Estimated by a model fitted to DFT

1. Ba2BiSbO6 (01-12) [R-3]/AuI (001) [P42/ncm] interface: ML-estimated r2SCAN+rVV10 work of separation W_sep 0.4 J/m^2
2. Fm-3m LuS(100) on I4/mmm Ba2ZrO4(001): ML-estimated r2SCAN+rVV10 (remark: this method failed a lab check: work of separation) work of separation W_sep 0.6 J/m^2
3. AuSn (0001) [P63/mmc]/GaN (110) [F-43m] interface: ML-estimated r2SCAN+rVV10 (remark: this method failed a lab check: work of separation) work of separation W_sep 1.3 J/m^2
4. IrGe4 (10-10) [P3121]/CoSi2 (111) [Fm-3m] interface: ML-estimated r2SCAN+rVV10 work of separation W_sep 2.5 J/m^2
5. TiAl (110) [P4/mmm]/Ca4Al6O13 (100) [I-43m] interface: ML-estimated r2SCAN+rVV10 (remark: this method failed a lab check: work of separation) work of separation W_sep 1.3 J/m^2
6. TiSi2 (010) [Cmcm]/Er (10-11) [P63/mmc] interface: ML-estimated r2SCAN+rVV10 work of separation W_sep 3.5 J/m^2
7. Rh (100) [Fm-3m]/Bi2SiO5 (100) [Cmc21] interface: ML-estimated r2SCAN+rVV10 (remark: this method failed a lab check: work of separation) work of separation W_sep 2.1 J/m^2
8. YB2 (11-20) [P6/mmm]/TiSi2 (111) [Fddd] interface: ML-estimated r2SCAN+rVV10 work of separation W_sep 2.9 J/m^2
9. Re (0001)–HfSiO4 (100) interface: ML-estimated r2SCAN+rVV10 (remark: this method failed a lab check: a work of adhesion's change between two substrates) work of separation W_sep 1 J/m^2
10. NiSb2 (010) [Pnnm]/ZrO2 (100) [Pca21] interface: ML-estimated r2SCAN+rVV10 (remark: this method failed a lab check: work of separation) work of separation W_sep 0.4 J/m^2
11. ThTe (110) [Pm-3m]/ZrRh3 (111) [Pm-3m] interface: ML-estimated r2SCAN+rVV10 work of separation W_sep 3.1 J/m^2